Learned estimates of DFT results for materials that may not exist (not calculations)

ML-r2SCAN+rVV10 run on Ba2BiAuXe (space group R3), (01-15) facet finished: ionization energy = 3.28 eV
ML-r2SCAN+U+rVV10 run on α-Li3CrF6, (0 1 0) facet finished: ionization energy = 6.71 eV
ML-r2SCAN+U run on Sr3Fe2HfO8 (space group P4/mmm), (1 0 0) facet finished: ionization energy = 4.47 eV
ML-r²SCAN run on Ga4CO4 (space group Cmc21), (0 1 0) facet finished: ionization energy = 6.23 eV
ML-r²SCAN run on Ta2MoO8 (space group Cmcm), (100) surface finished: ionization energy = 7.41 eV
ML-r2SCAN+rVV10 run on ordered Mg0.25Hg0.75Te (space group I-42m), (1 0 2) facet finished: ionization energy = 5.39 eV
ML-r²SCAN run on SnTeO5 (space group C2/c), (1 1 -1) facet finished: ionization energy = 7.51 eV
ML-r²SCAN run on Ag3GaSnO5 (space group P21/c), (011) surface finished: ionization energy = 5.66 eV